These calculated values have been blurred a little, so none is exact.

If approximate r²SCAN+rVV10 with HSE06 band edges is used for C2/m Hf2Te(100) on Fddd Ag2SO4(001) (remark: this method failed a lab check: a barrier's change between two metals on one substrate), the resulting hole barrier is about 2.50 eV.
Evaluating the segregation energy (from the interior of GaN) for the Al0.25Ga0.75N/GaN(0001) heterostructure with an interfacial N atom replaced by Bi (2.85 x 10^14 cm^-2) with approximate DFT (r2SCAN) gives about -0.02 eV.
In approximate r²SCAN+rVV10, the unrelaxed work of separation associated with monolayer Bi2Te3 on PdTe2 is 0.9 J/m².
Approximate DFT (r2SCAN) | N hopping between interstitial positions in Co (P6_3/mmc, hexagonal, hcp) | migration barrier (within the (0 0 1) plane) | about 1.20 eV
At the approximate r²SCAN+rVV10 level, the work of separation for the cubic TiW (110) [bcc (110)]/cubic InSb (110) interface (remark: this method failed a lab check: work of separation) is 3.0 J/m².
The conduction offset (film less substrate) obtained with approximate r²SCAN+rVV10 with HSE06 band edges for Pmc21 InGaN2(010) [wurtzite (10-10)] on C2/c Nb2O5(100) is about -1.1 eV.
Going by approximate PBE0, the binding energy (positive if they attract) (F_O(+1) + v_Al(+1) → F_O–v_Al(+2)) for F on O's site next to a vacancy of Al in rhombohedral LaAlO3 (R-3c) (remark: the host may rearrange around F_O–v_Al(+2); the host may rearrange around v_Al(+1)) should be 0.93 eV.
The electron barrier from the lower sheet into the upper that approximate r²SCAN+rVV10 with HSE06 band edges assigns to a vertical PtO2/WSi2N4 heterostructure of monolayers is -2.0 eV.
Question: For a defect pair of a substitutional C impurity at the O site and an O-site vacancy (CO–VO) in baddeleyite-type HfO2, what is the lowest energy found relative to the nearest pair (charge 0, 4.26 Å apart) in approximate DFT (r2SCAN)? Answer: about 0.6 eV.
Density functional theory with approximate r²SCAN with hybrid band edges puts the electron barrier for the amorphous Ca0.8Si0.2O1.2–Si interface (remark: a learned potential made the glass; this method failed its lab check) at 1.29 eV.
